Surrogate-model predictions

A B-on-Al substitution adjacent to a Lu-on-Al substitution in w-aluminum nitride was studied in surrogate HSE (remark: shallow levels aren't counted), where its (0/1+) donor level above the valence band equals 0.84 eV.
Within ML-HSE, Al on Ca's site next to a vacancy of F in CaF2 (Fm-3m) (remark: shallow levels aren't counted) is found to have a (1+/2+) double donor level above the valence band of 7.04 eV.
Within ML-estimated HSE, a Hf-on-Ga substitution adjacent to an interstitial N atom in monoclinic gallium oxide (remark: shallow levels aren't counted) is found to have a (0/1+) donor level above the valence band of 2.05 eV.
A Ca-on-Zr substitution adjacent to a Sn-on-Zr substitution in baddeleyite (zirconia) was studied in surrogate HSE (remark: shallow levels aren't counted), where its (4-/2-) transition level above the valence band equals 4.53 eV.
Within estimated HSE, an interstitial H atom adjacent to an interstitial O atom in cubic boron arsenide (F-43m) (remark: shallow levels aren't counted) is found to have a (0/1+) donor level above the valence band of 0.81 eV.
A B-on-Hf substitution adjacent to an interstitial Na atom in monoclinic hafnium oxide (P2<sub>1</sub>/c) was studied in ML-estimated HSE (remark: shallow levels aren't counted), where its (1+/2+) double donor level above the valence band equals 0.36 eV.
Within surrogate HSE, a La-on-Hf substitution adjacent to a Sb-on-Hf substitution in ordered Hf<sub>0.5</sub>Zr<sub>0.5</sub>O<sub>2</sub> (Pc) (an ordered alloy) (remark: shallow levels aren't counted) is found to have a (2-/0) transition level above the valence band of 4.07 eV.
Se on N's site next to a vacancy of Si in β-Si3N4 (P63/m) was studied in surrogate HSE (remark: shallow levels aren't counted), where its (2-/1-) double acceptor level above the valence band equals 2.98 eV.
Within ML-HSE, interstitial Mn next to interstitial N in hexagonal La2O3 (P-3m1) (remark: shallow levels aren't counted) is found to have a (4+/5+) transition level above the valence band of 1.26 eV.
Within estimated HSE, a Se-on-Si substitution adjacent to a Si-on-C antisite in 4H-silicon carbide (remark: shallow levels aren't counted) is found to have a (1+/2+) double donor level above the valence band of 1.81 eV.
A Mn-on-Si substitution adjacent to an interstitial Mn atom in disilicon dinitride oxide (Cmc2<sub>1</sub>) was studied in ML-HSE (remark: shallow levels aren't counted), where its (0/1+) donor level above the valence band equals 2.57 eV.
A Ba-on-Ga substitution adjacent to an interstitial H atom in wurtzite gallium nitride (P6<sub>3</sub>mc) was studied in surrogate HSE (remark: shallow levels aren't counted), where its (0/1+) donor level above the valence band equals 0.54 eV.
A Na-on-Be substitution adjacent to a P-on-O substitution in wurtzite beryllium oxide (P6<sub>3</sub>mc) was studied in ML-estimated HSE (remark: shallow levels aren't counted), where its (2-/1-) double acceptor level above the valence band equals 4.75 eV.
Within ML-HSE, a F-on-S substitution adjacent to an interstitial Fe atom in 2H-molybdenum disulfide (remark: shallow levels aren't counted) is found to have a (1-/0) acceptor level above the valence band of 1.34 eV.
Within ML-HSE, a Ta-on-Ga substitution adjacent to a Zr-on-Ga substitution in cubic gallium phosphide (remark: shallow levels aren't counted) is found to have a (2+/3+) triple donor level above the valence band of 0.44 eV.
A substitutional As dopant adjacent to an interstitial Mn atom in diamond-cubic germanium was studied in ML-HSE (remark: shallow levels aren't counted), where its (1+/2+) double donor level above the valence band equals 0.3 eV.
W on Ga's site next to a vacancy of As in zinc-blende GaAs (F-43m) was studied in ML-predicted HSE (remark: shallow levels aren't counted), where its (0/1+) donor level above the valence band equals 0.61 eV.
In on Sn's site next to In on Sn's site in rutile SnO2 (P42/mnm) was studied in ML-predicted HSE (remark: shallow levels aren't counted), where its (2-/1-) double acceptor level above the valence band equals 1.26 eV.
An As-on-P substitution adjacent to a Ga-on-P substitution in zincblende indium phosphide was studied in estimated HSE (remark: shallow levels aren't counted), where its (2-/1-) double acceptor level above the valence band equals 1.18 eV.
A Sc-on-Ga substitution adjacent to a vacant Ga site in zincblende gallium antimonide (F-43m) was studied in ML-HSE (remark: shallow levels aren't counted), where its (3-/2-) triple acceptor level above the valence band equals 0.44 eV.
Interstitial C next to interstitial Na in C (Fd-3m) was studied in estimated HSE (remark: shallow levels aren't counted), where its (0/1+) donor level above the valence band equals 2.4 eV.
Within ML-estimated HSE, a Ga-on-W substitution adjacent to a Hf-on-W substitution in 2H-tungsten diselenide (P6<sub>3</sub>/mmc) (remark: shallow levels aren't counted) is found to have a (2-/1-) double acceptor level above the valence band of 0.78 eV.
A S-on-O substitution adjacent to a Sr-on-La substitution in rhombohedral lanthanum aluminate (R-3c) was studied in ML-HSE (remark: shallow levels aren't counted), where its (1-/1+) transition level above the valence band equals 1.73 eV.
Within estimated HSE, an As-on-Mg substitution adjacent to a N-on-O substitution in magnesium oxide (Fm-3m) (remark: shallow levels aren't counted) is found to have a (2+/3+) triple donor level above the valence band of 0.31 eV.